compound & space group & system & method & remark & result \\
\hline
LiFe$_{21}$O$_{32}$ & C2 & - & ML-r2SCAN+U & without LO-TO splitting & highest zone-center phonon 705 cm-1 \\
Ba$_3$Nb$_2$O$_8$ (01-12)/InGaAs$_2$ (100) [zincblende (110)] heterointerface & - & - & ML-r2SCAN+rVV10 with HSE06 band edges & - & valence offset (film less substrate) -3.4 eV \\
amorphous silicon potassium phosphorus oxide (K/(Si+K+P) = 0.39, P/(Si+K+P) = 0.2) & - & - & ML-r2SCAN meta-GGA & a learned potential made the glass & static dielectric constant 5.7 \\
Ce(SH)$_2$Te & P2$_1$/m & - & ML-HSE06 hybrid DFT & - & estimated band gap 0.9 eV \\
trigonal RbK2SmV2O8 & P-3m1, #164 & - & ML-r2SCAN meta-GGA & - & bulk modulus 52 GPa \\
Na3In3HfS8 & R-3m & - & ML-r2SCAN meta-GGA & - & shear modulus 28 GPa \\
amorphous Sn83Ge10Ta7 oxide & - & - & ML-r2SCAN+rVV10 & a learned potential made the glass & formation energy -1.8 eV/atom \\
Mg$_3$N$_2$ (magnesium nitride) & P6$_3$/mmc & - & ML-r2SCAN meta-GGA & - & formation energy -0.8 eV/atom \\
MgAl$_2$S$_4$ (magnesium thioaluminate) & I-4 & In-on-S substitution, in the growth that favours it most & ML-r2SCAN with HSE06 band edges & further charges may be stable & formation energy with Fermi level in mid gap 2.7 eV \\
CoSi (100) contact to RbO (001) & - & - & ML-r2SCAN+rVV10 with HSE06 band edges & this method failed a lab check & electron barrier 2.6 eV \\
interface between Ni$_2$Ge and GaN (10-10) & - & - & ML-r2SCAN meta-GGA & - & interface energy 1.7 J/m² \\
Gd$_3$TeO$_6$(BO$_3$) & P1 & (010) surface plane & ML-r2SCAN meta-GGA & - & ionization potential 6.1 eV \\